Learned estimates of DFT results for materials that may not exist:

Calculations on a (0001) slab of NiO9Sr3V2 (space group P-3m1, trigonal) (from the bulk band edges) with ML-r²SCAN+U yield a valence band maximum below the vacuum level of 4.64 eV.
Calculations on F-43m YNiBi(110) on P42/mnm ZnF2(110) with ML-r²SCAN+rVV10 with HSE06 band edges yield a VBO (YNiBi − ZnF2) of 5.44 eV.
Calculations on GaInS2Se (space group R3m, rhombohedral) with ML-r²SCAN+rVV10 yield a K0 of 40.2 GPa.
Calculations on ML ZrSe3 on a Nb2CS2 electrode with ML-r²SCAN+rVV10 yield a Wad (unrelaxed) of 0.33 J m⁻².
With ML-r²SCAN+rVV10, we obtain for CuAu(101) on a Ta-terminated TaN(10−11) (tungsten carbide type) substrate (remark: this method failed a lab check) an ideal work of separation (W_sep) of 3.59 J m⁻².
With ML-r²SCAN+D4, we obtain for a (10-11) slab of Hf3S6Te4U12 (space group R-3m, rhombohedral) a γ_surf of 1.16 J m⁻².
With ML-r²SCAN+rVV10, we obtain for Bi9S18SbY2 (space group C2, monoclinic) an estimated band gap Eg of 1.44 eV.
With ML-r²SCAN+U, we obtain for BiCu2O6Sb (space group R3, rhombohedral) (remark: without LO-TO splitting) a maximum zone-center phonon frequency (no LO-TO splitting) of 656 1/cm.
Calculations on C24H26Cr (space group P-1, triclinic) with ML-HSE06 yield an estimated band gap Eg of 3.14 eV.
Calculations on a dilute Sc impurity in Sb (space group P63/mmc, hexagonal) with ML-r2SCAN yield a ΔH_sol (elemental solute reference) of -0.75 eV.
With ML-r2SCAN, we obtain for a pair of Ag_Rh and Rh_Ag antisite defects in AgRh5Tc2 (space group I4/mmm, tetragonal) (charge: 0) an antisite pair formation energy (nearby sites) of 0.15 eV.
Calculations on amorphous Ni71B20Si9 oxide with ML-r²SCAN+rVV10 (remark: a learned potential made the glass) yield a modulus of elasticity in tension of 88 GPa.